Task: estimate the ML-r2SCAN and r2SCAN+rVV10 result for In2CdSe2Te2 (space group C2).
Answer: low-frequency dielectric constant 11.0